These calculated values have been blurred a little, so none is exact.

Here the E_bind ((C_{Al}–Zr_{Al}) (q = -2) formed from C_{Al} (q = -3) + Zr_{Al} (q = +1), energy cost of separating the pair) for the C–Zr complex (C_{Al}–Zr_{Al}) in α-alumina (remark: C_Al–Zr_Al(-2) has rearranged away from the named sites; the host may rearrange around C_Al–Zr_Al(-2); the host may rearrange around C_Al(-3)) is given by approximate DFT-r2SCAN as about 2.49 eV.
The approximate DFT-HSE06 functional places the E_bind (Fermi energy at the valence band edge, energy cost of separating the pair) for the C–C complex (C_{O}–C_{Si}) in quartz (silica) (P3_221) (remark: C_O–C_Si(+4) may not be converged; the host may rearrange around C_O–C_Si(+4)) at about 2.75 eV.
In the approximate DFT-HSE06 description of the N–Cu complex (N_{O}–Cu_{i}) in baddeleyite-type hafnium oxide, the E_bind ((N_{O}–Cu_{i}) (q = 0) formed from N_{O} (q = -1) + Cu_{i} (q = +1), energy cost of separating the pair) is about 0.78 eV.
Property: E_bind ((B_{Si}–Si_{N}) (q = +2) formed from B_{Si} (q = 0) + Si_{N} (q = +2), energy cost of separating the pair); system: B on Si's site next to Si on N's site in β-Si3N4 (P63/m) (remark: B_Si–Si_N can rearrange into a lower defect); approximate DFT-r2SCAN value: about 3.2 eV.
If you need the E_bind ((N_{Si}–Se_{Si}) (q = 0) formed from N_{Si} (q = 0) + Se_{Si} (q = 0), energy cost of separating the pair) for the N–Se complex (N_{Si}–Se_{Si}) in silicon, approximate DFT-r2SCAN gives 2.33 eV.
In this work, the E_bind ((O_{As}–Si_{As}) (q = 0) formed from O_{As} (q = +1) + Si_{As} (q = -1), energy cost of separating the pair) for the O–Si complex (O_{As}–Si_{As}) in gallium arsenide at the approximate DFT-r2SCAN level is about 0.03 eV.
In approximate DFT-HSE06, the E_bind (Fermi energy at mid-gap, energy cost of separating the pair) associated with the H–H complex (H_{i}–H_{i}) in α-quartz silica is 1.03 eV.
In approximate DFT-r2SCAN, the E_bind ((Mg_{Si}–Cu_{i}) (q = +2) formed from Mg_{Si} (q = 0) + Cu_{i} (q = +2), energy cost of separating the pair) associated with the Mg–Cu complex (Mg_{Si}–Cu_{i}) in quartz (silica) (P3_221) (remark: Mg_Si–Cu_i can rearrange into a lower defect; the host may rearrange around Mg_Si(0)) is 1.95 eV.
The E_bind ((N_{O}–Si_{Y}) (q = +4) formed from N_{O} (q = +3) + Si_{Y} (q = +1), energy cost of separating the pair) that approximate PBE0 assigns to the N–Si complex (N_{O}–Si_{Y}) in bixbyite yttrium oxide is about 1.66 eV.
In approximate DFT-HSE06, the E_bind ((Si_{Hf}–N_{i}) (q = +5) formed from Si_{Hf} (q = +1) + N_{i} (q = +3) + h⁺, energy cost of separating the pair) associated with the Si–N complex (Si_{Hf}–N_{i}) in baddeleyite-type hafnium oxide (remark: N_i can rearrange into a lower defect) is about 3.2 eV.
The E_bind ((B_{Si}–B_{Si}) (q = -2) formed from B_{Si} (q = -1) + B_{Si} (q = -1), energy cost of separating the pair) for the B–B complex (B_{Si}–B_{Si}) in zircon-type hafnium silicate, according to approximate DFT-r2SCAN, is -0.15 eV.
Property: E_bind ((N_{O}–v_{O}) (q = +6) formed from N_{O} (q = +4) + v_{O} (q = +2), energy cost of separating the pair); system: N on O's site next to a vacancy of O in monoclinic ZrO2 (P21/c) (remark: N_O–v_O(+6) may not be converged); approximate DFT-HSE06 value: about -0.62 eV.
The approximate DFT-r2SCAN value of the E_bind ((v_{C}–v_{Si}) (q = -3) formed from v_{C} (q = 0) + v_{Si} (q = -3), energy cost of separating the pair) for a carbon–silicon divacancy (v_{C}–v_{Si}) in 4H-silicon carbide (remark: v_Si can rearrange into a lower defect) is about 3.56 eV.
This section concerns C on N's site next to Sc on Al's site in wurtzite AlN (P63mc), whose E_bind (Fermi energy at the conduction band edge, energy cost of separating the pair) in approximate DFT-HSE06 is about 0.0 eV.
Applied to an arsenic–gallium divacancy (v_{As}–v_{Ga}) in gallium arsenide (remark: v_As can rearrange into a lower defect; v_Ga can rearrange into a lower defect), approximate DFT-HSE06 gives the E_bind (Fermi energy at the conduction band edge, energy cost of separating the pair) as 0.84 eV.
